## ZnAs<sub>2</sub>O<sub>4</sub> in No. 14, N replacing O, in the growth environment that most promotes this defect
ML-r²SCAN+rVV10 with HSE06 band edges results
remark: further charges may be stable
formation energy for E<sub>F</sub> in the middle of the band gap: 2.44 eV

## Rh<sub>2</sub>Sn<sub>2</sub>NiS<sub>2</sub> in No. 123, (101) face
ML-r²SCAN results
ΔE_O* (r2SCAN): 0.74 eV

## MgTeO3 in R-3
ML-HSE06 results
electronic contribution to the dielectric constant: 3.33

## Pm-3m KZnF<sub>3</sub>(110) with a Pnma PrScO<sub>3</sub>(001) overlayer
ML-r²SCAN+rVV10 results
remark: this method failed a lab check
work of separation per unit area: 2.29 J m-2

## GaTaO2 in Pmm2
ML-r²SCAN results
shear modulus: 72 GPa

## NdRhTe in F-43m, Rh vacancy
ML-r²SCAN+rVV10 with HSE06 band edges results
remark: further charges may be stable; 4f levels left out
E(0/1-) - E<sub>VBM</sub>: 0.25 eV

## Ni<sub>3</sub>GeO<sub>5</sub> in No. 12
ML-r²SCAN results
B<sub>0</sub>: 189 GPa

## film of PdIn on Si(111), with Sc segregated at the interface
ML-r²SCAN with HSE06 band edges results
remark: this method failed a lab check
n-SBH: 0.49 eV

## Sc11NiSb2P2 in P-62m
ML-r²SCAN results
Drude plasma energy ħΩ_p: 1.91 eV

## AlCa<sub>3</sub>As<sub>3</sub> in No. 62, (100) face
an ML model of the study of adsorption in HSE06+D4 (starting from r²SCAN's structures) results
energy change on hydrogen adsorption using the HSE06 hybrid functional with Grimme's D4 dispersion: 0.71 eV

## Ga<sub>3</sub>PTe<sub>3</sub> in No. 8
ML-r²SCAN results
B<sub>0</sub>: 43.6 GPa

## SnY<sub>3</sub>S<sub>2</sub> in No. 71
ML-r²SCAN results
B<sub>0</sub>: 78 GPa

## GaAs in No. 216, Ca replacing As
an ML model of the study of a defect (r²SCAN, against HSE06's band edges) results
remark: further charges may be stable
defect formation energy at mid-gap under the most favorable growth conditions: 3.21 eV

## Li3Ag3As2S6 in C2/m
ML-r²SCAN and r²SCAN+rVV10 results
electronic contribution to the dielectric constant: 6.41

## CoLu<sub>4</sub>Ca<sub>4</sub>Si<sub>7</sub> in No. 11, neutral Lu vacancy, Lu-rich chemical potentials
ML-r²SCAN results
ΔE<sub>f</sub>: 3.30 eV

## Si<sub>7</sub>H<sub>5</sub>F<sub>2</sub>PO in No. 4
ML-r²SCAN+rVV10 results
effective mass of holes: 1.47 m0